Learned estimates of DFT results (not simulated directly):

Within ML-r2SCAN+rVV10 with HSE06 band edges, hexagonal Hf (0001) on top of rhombohedral RbLaSe2 (10-14) (remark: this method failed a lab check) is found to have an n-SBH of 0.35 eV.
Within ML-r2SCAN+rVV10 with HSE06 band edges, cubic HoTl (110) on top of orthorhombic YScO3 (100) (remark: this method failed a lab check; 4f levels left out) is found to have an n-SBH of 1.77 eV.
Within ML-r2SCAN+rVV10 with HSE06 band edges, cubic Ag (100) on top of orthorhombic GeS (100) (remark: this method failed a lab check) is found to have an n-SBH of 0.65 eV.
Fm-3m LaBi(100) on Pnma SrCaSn(100) was studied in ML-r2SCAN+rVV10 with HSE06 band edges (remark: this method failed a lab check), where its n-SBH equals 0.64 eV.